Learned estimates of DFT results for possibly hypothetical materials (not first-principles results).

Calculations on the neutral point defect Va_O in wakefieldite (YVO₄) (under oxygen-rich conditions) with ML-r2SCAN yield a net moment change of 0.0 Bohr magnetons.
With ML-r2SCAN, we obtain for KSi₂N₃ (Cmc2₁) a Poisson coefficient of 0.22.
With ML-r2SCAN+rVV10, we obtain for AlGaAs₂ (100) [zincblende (110)] on a LaBi (100) substrate a shortest interatomic distance across the interface of 2.8 Å.
With ML-HSE06 + SOC, we obtain for the In₀.₃₇₅Al₀.₄₃₇₅Ga₀.₁₈₇₅As/In₀.₄₃₇₅Al₀.₀₆₂₅Ga₀.₅As interface, (001) orientation, at the in-plane lattice constant of GaAs an estimated band gap of the first layer of 1.5 eV.
With ML-r2SCAN shifted to the HSE06 gap, we obtain for CaMg2F6 (C2/m) a refractive-index anisotropy at 589 nm of 0.010.
Calculations on TiSmCSi (P-3m1) with ML-r2SCAN yield an optical reflectivity R at 550 nm of 47 %.
With ML-r2SCAN, we obtain for Mn3Ni3Pt9Rh25 (R3m) a net spin moment of 0.00 μ_B/atom.
With ML-r2SCAN+rVV10, we obtain for C10H14Cu2N4O8 (P-1) an electron density-of-states effective mass of 14 m_e.
Calculations on BaZn₂Al₂ (I4/mmm) with ML-r2SCAN yield a vibrational free energy F_vib at T = 1000 K of -417 meV/atom.
With ML-HSE06, we obtain for the point defect Nb_Si in AgCsSiSnSe₄ (I-4) (remark: further charges may be stable) a donor ionization energy (1+/0) of 1.2 eV.
Calculations on Sr₂CoO₃Br (P2₁/m) with ML-r2SCAN+U yield an elastic tensor component C13 of 35 GPa.
Calculations on C18H36N8O8S2 (P-1) with ML-r2SCAN + SOC yield a spin-splitting parameter α of the valence band of 0.000 eV Å.
With ML-r2SCAN, we obtain for ThSnO₄ (Cm) a max. thickness-shear k² of 3 %.
With ML-r2SCAN with HSE06 band edges, we obtain for the HfW₂/GaN (000-1) interface (remark: this method failed a lab check) a p-type Schottky barrier of 2.7 eV.
Calculations on TaMgZnCu (Pmmm) with ML-r2SCAN yield a solar absorptivity of the opaque material of 42 %.
Calculations on CuNdBr₄ (P2₁/c) with ML-r2SCAN yield an electron density-of-states effective mass of 1.6 m_e.
With ML-r2SCAN+rVV10 shifted to the HSE06 gap, we obtain for CsAuS₂ (P4/mbm) an index of refraction along c at a wavelength of 589 nm of 3.2.
With ML-r2SCAN+rVV10, we obtain for YbTlSnBr₂Cl₃ (R3c) a cohesive energy per atom with spin-orbit coupling (SOC) of 3.3 eV/atom.
Calculations on the point defect Siᵢ in Ca₂SiS₄ (Pnma) with ML-r2SCAN with HSE06 band edges (remark: further charges may be stable) yield a donor ionization energy (1+/0) of 2.3 eV.
Calculations on Sc₂Ti₂C₃ (C2/m) with ML-r2SCAN yield an optical reflectivity R at 450 nm of 38 %.
Calculations on Ni₂ScGe (Fm-3m) with ML-r2SCAN+rVV10 yield a cohesive energy Ec of 5.1 eV/atom.
Calculations on La₁₀MgAl₄In₈Au₅ (Cmmm) with ML-r2SCAN yield an unscreened plasma energy (minimum over polarisation directions) of 1.6 eV.
Calculations on a PdCoO₂ (01-12)/SrGa₄O₇ (100) stack with ML-r2SCAN+rVV10 with HSE06 band edges (remark: this method failed a lab check) yield a p-type Schottky barrier of 2.5 eV.
Calculations on CsK₂CuF₅ (Immm) with ML-r2SCAN shifted to the HSE06 gap yield a real refractive index (589 nm) of 1.5.